Estimated by a model fitted to DFT

Cu₃TaS₄(100) (P4̄3m) with an Y₂BiO₂(001) (I4/mmm) overlayer by ML-predicted r2SCAN+rVV10 (remark: this method failed a lab check: work of separation) => ideal work of separation (W_sep) 1.96 J m-2